Surrogate-model predictions

compound & symmetry & system & theory & remark & result \\
\hline
SiC & F-43m, cubic & migration of the Ti interstitial, 3C, q = +1 & ML-estimated DFT-r2SCAN & - & migration barrier 2.35 eV \\
β-Ga2O3 & C2/m, monoclinic & pair made of a substitutional Nb impurity at the Ga site and a substitutional Ca impurity at the Ga site & ML-DFT-HSE06 & shallow levels aren't counted & Ec − ε(+/0) 0.88 eV \\
Ge & Fd-3m, cubic & V_Ge-mediated Li_Ge diffusion, diamond-cubic, q = +1 & ML-DFT-r2SCAN & - & migration barrier 1 eV \\
LiTaO3 & R3c & Sb migration by the interstitial mechanism, rhombohedral, charge +3 & ML-estimated DFT-HSE06 & - & migration barrier 2.08 eV \\
HfZrO4 & Pc & vacancy of O next to interstitial F, an ordered alloy & surrogate DFT-HSE06 & - & pair binding energy for V_O²⁺ + F_i⁻ ⇌ (V_O–F_i)⁺ (energy cost of separating the pair) 1.62 eV \\
C & Fd-3m, cubic & pair made of a substitutional Ti impurity and a substitutional Sn impurity & ML-estimated DFT-HSE06 & shallow levels aren't counted & Ec − ε(0/−) 1.24 eV \\
rock-salt MgO & - & oxygen divacancy & ML-predicted DFT-HSE06 & shallow levels aren't counted & Ec − ε(+/0) 2.63 eV \\
BeO & P63mc & W migration by the interstitial mechanism, wurtzite, charge 0 & surrogate DFT-HSE06 & - & migration barrier 1.84 eV \\
HfO2 & Pca21, orthorhombic & pair made of a Mn interstitial defect and a substitutional Ti impurity at the Hf site & ML-estimated DFT-HSE06 & shallow levels aren't counted & ε(3+/2+) − Ev 2.31 eV \\
Y2O3 & Ia-3, cubic & V_O-mediated As_O diffusion, bixbyite, q = -1 & ML-predicted DFT-r2SCAN & - & migration barrier 2.98 eV \\
baddeleyite (ZrO2) & - & pair made of a substitutional W impurity at the Zr site and a substitutional Ba impurity at the Zr site & estimated DFT-HSE06 & shallow levels aren't counted & ε(2+/0) − Ev 1.11 eV \\
wurtzite AlN & P63mc & Be on Al's site next to Fe on Al's site & estimated DFT-HSE06 & - & pair binding energy for Be_Al⁰ + Fe_Al⁺ ⇌ (Be_Al–Fe_Al)⁺ (energy cost of separating the pair) 0.14 eV \\
diamond cubic Si & - & pair made of a substitutional Au impurity and a substitutional Al impurity & ML-predicted DFT-HSE06 & shallow levels aren't counted & ε(+/0) − Ev 0.13 eV \\
Al2O3 & C2/m & I migration by the interstitial mechanism, θ-phase, charge +3 & ML-estimated DFT-r2SCAN & - & migration barrier 1.36 eV \\
zinc-blende GaAs & - & pair made of a Co interstitial defect and a substitutional Sn impurity at the Ga site & ML-DFT-HSE06 & - & pair binding energy for n-type limit, EF = Ec (energy cost of separating the pair) -0.15 eV \\
α-quartz SiO2 & - & pair made of a substitutional Na impurity at the Si site and a substitutional C impurity at the Si site & estimated DFT-HSE06 & - & pair binding energy for C_Si⁰ + Na_Si⁺ ⇌ (C_Si–Na_Si)⁺ (energy cost of separating the pair) 1.79 eV \\
romarchite (SnO) & - & pair made of a Be interstitial defect and a substitutional Hf impurity at the Sn site & ML-estimated DFT-HSE06 & - & pair binding energy for p-type limit, EF = Ev (energy cost of separating the pair) 0.18 eV \\
ordered In0.5Ga0.5As & P-4m2, tetragonal & migration of the I interstitial, ordered zinc-blende, q = +1 & ML-DFT-HSE06 & - & migration barrier 0.88 eV \\
beta-Si3N4 & - & pair made of a H interstitial defect and a substitutional Fe impurity at the Si site & ML-DFT-HSE06 & shallow levels aren't counted & ε(−/3−) − Ev 4.65 eV \\
zinc-blende ZnS & - & pair made of a substitutional P impurity at the Zn site and a substitutional F impurity at the S site & ML-predicted DFT-HSE06 & shallow levels aren't counted & ε(0/2−) − Ev 3.13 eV \\
sinoite (Si2N2O) & - & pair made of the N vacancy and a substitutional Be impurity at the Si site & estimated DFT-HSE06 & - & pair binding energy for Be_Si²⁻ + V_N⁰ ⇌ (Be_Si–V_N)²⁻ (energy cost of separating the pair) 0.83 eV \\
wurtzite ZnO & - & pair made of the Zn vacancy and a substitutional Sc impurity at the Zn site & ML-DFT-HSE06 & shallow levels aren't counted & ε(+/0) − Ev 0.31 eV \\
CoSi2 & Fm-3m, cubic & V_Si-mediated Pt_Si diffusion, fluorite-type & ML-predicted DFT-r2SCAN & - & migration barrier 2.07 eV \\
ZrSiO4 & I41/amd, tetragonal & migration of the Hf interstitial, zircon-type, q = +4 & estimated DFT-HSE06 & - & migration barrier 1.18 eV \\
rutile GeO2 & P42/mnm, tetragonal & pair made of a substitutional F impurity at the O site and a substitutional C impurity at the O site & surrogate DFT-HSE06 & shallow levels aren't counted & ε(5+/3+) − Ev 1.06 eV \\
cubic Sc2O3 & - & pair made of a Li interstitial defect and a substitutional N impurity at the O site & ML-DFT-HSE06 & - & pair binding energy for N_O⁰ + Li_i⁺ ⇌ (N_O–Li_i)⁺ (energy cost of separating the pair) 0.12 eV \\
ZB InP & - & pair made of the P vacancy and a substitutional C impurity at the In site & ML-DFT-HSE06 & shallow levels aren't counted & ε(+/0) − Ev 0.91 eV \\
hexagonal La2O3 & P-3m1, trigonal & pair made of a substitutional Mo impurity at the La site and a substitutional Hf impurity at the La site & estimated DFT-HSE06 & shallow levels aren't counted & ε(2+/+) − Ev 3.84 eV \\
alpha-GaN & - & pair made of a Co interstitial defect and a substitutional Sb impurity at the Ga site & ML-predicted DFT-HSE06 & shallow levels aren't counted & ε(3+/2+) − Ev 2.76 eV \\
TaN & P-6m2, hexagonal & V_N-mediated In_N diffusion, WC-type & ML-DFT-r2SCAN & - & migration barrier 5.17 eV \\
c-BN & - & pair made of a substitutional Si impurity at the B site and a substitutional C impurity at the N site & ML-DFT-HSE06 & shallow levels aren't counted & ε(+/0) − Ev 0.26 eV \\
2H-WSe2 & - & pair made of a substitutional Sb impurity at the W site and a substitutional C impurity at the W site & ML-estimated DFT-HSE06 & shallow levels aren't counted & ε(2−/3−) − Ev 1.43 eV \\